Output of a DFT surrogate for real and hypothetical materials (not calculations).

Task: estimate the ML-r2SCAN+U result for a neutral vacant vanadium site in rhombohedral O3TiV [R-3] (V-rich).
Answer: formation energy 2.1 eV

Q: What does ML-r2SCAN+rVV10 give for a neutral vacant In site in cubic AlIn7Sb8 [F-43m] (In-rich)?
A: The formation energy is 2.5 eV.

Q: What does ML-r²SCAN give for a neutral vacant In site in tetragonal In9Sc2Sr3 [I4_1md] (In-rich)?
A: The formation energy is 0.9 eV.

Task: estimate the ML-r²SCAN result for a neutral vacant N site in tetragonal C3Hf4N [I4/mmm] (N-rich).
Answer: formation energy 3.7 eV